Surrogate-model predictions

When a pair made of Be substituting for Hf and Mo substituting for Hf in monoclinic HfO2 [P2_1/c, No. 14] is calculated with ML-predicted HSE06, the E_b (isolated defects minus complex) for Be_Hf× + Mo_Hf•• -> (Be_Hf-Mo_Hf)•• is 0.51 eV.